ML-r2SCAN meta-GGA predicts that Yb3Zn4F12 (space group Im-3, #204) has an elastic constant (C44) of 31.6 GPa.
ML-r2SCAN meta-GGA predicts that Zr2InNiSn2Pd (space group I-4m2) has a daylight through a 10 nm film of 21.3 %.
ML-r2SCAN meta-GGA predicts that CoFeP3 (space group P-4c2, #116) has a density of 5.73 g/cm³.
ML-r2SCAN meta-GGA predicts that Rb3ScBi2 (space group Ibam, #72) has a r2SCAN gap without the coupling of 0.80 eV.
ML-r²SCAN+rVV10 predicts that ordered Cs0.5Na0.5Cl (space group Cmcm, #63) has an elastic constant (C33) of 36 GPa.
ML-r2SCAN meta-GGA predicts that C12H11NO4 (space group P-1, #2) has a r2SCAN gap without the coupling of 2.43 eV.
ML-r2SCAN meta-GGA predicts that MgGa2Al4 (space group Cmmm, #65) has an interband ε2 (0.75 eV) of 78.
ML-r²SCAN+rVV10 with HSE06 band edges predicts that YAlO3(110) [Pnma] on Gd2Ti2O7(100) [Fd-3m] (remark: 4f levels left out) has a conduction offset (film less substrate) of 2.76 eV.
ML-r²SCAN+rVV10 predicts that Fr3Cs2Mg2PaGeTe9 (space group C2/m) has an estimated least direct gap with spin-orbit coupling of 0.94 eV.
ML-r2SCAN meta-GGA gives FrRb2PtO4 (space group Immm, #71) an estimated least direct gap of 1.01 eV.
ML-r2SCAN meta-GGA gives K4Na8Ge3O12 (space group P-4m2, #115) a distance to the next conduction band of 1.71 eV.
ML-r²SCAN + spin-orbit coupling gives KLuPo2 (space group P63/mmc, #194) a conduction spin splitting of 0.0 meV.
ML-r2SCAN meta-GGA predicts that BaYNi8B2 (space group P6/mmm, #191) has a reflectance (450 nm) of 54.5 %.
ML-r2SCAN meta-GGA predicts that Y3PdAu3 (space group Imm2, #44) has a highest plasma frequency of 4.25 eV.
ML-r2SCAN meta-GGA gives MnRe3Rh5W12 (space group P63/mmc, #194) a size of the spin polarisation at Fermi level of 0.2 %.
ML-r2SCAN meta-GGA predicts that BaIr2 (space group Fd-3m, #227) has a sunlight absorbed by an opaque piece of 37.1 %.
ML-r2SCAN meta-GGA gives the (102) surface of TiMnTe2 (space group P4/nmm, #129) a tensile surface stress averaged over directions of 0.50 N/m.
ML-r2SCAN meta-GGA predicts that Cu2In2Se3S (space group Pca21, #29) has a universal anisotropy index of 0.48.
ML-r2SCAN meta-GGA predicts that Na6RuO8 (space group Fm-3m, #225) has a spin polarisation of current of 99 %.
ML-r2SCAN meta-GGA gives Hf4ZnSiC2 (space group P-6m2, #187) a rms Fermi velocity of 5.13 ×10⁵ m/s.
ML-HSE06 hybrid DFT predicts that Co substituting for Ge (CoGe) in LiHo3Ge2O8F2 (space group C2/c, #15) (remark: further charges may be stable; 4f levels left out) has a transition level below conduction band (0/-1) of 4.04 eV.
ML-r2SCAN meta-GGA gives Ba6BiAl(BO3)6 (space group R-3, #148) a mean phonon frequency of 455 cm-1.
ML-r²SCAN+rVV10 shifted to the HSE06 gap predicts that SrSn3Se4 (space group Pm, #6) has a birefringence at 589 nm of 0.90.
ML-r²SCAN+rVV10 shifted to the HSE06 gap gives C38H30N2O2 (space group P-1, #2) an onset of direct absorption at 1 per μm of 3.41 eV.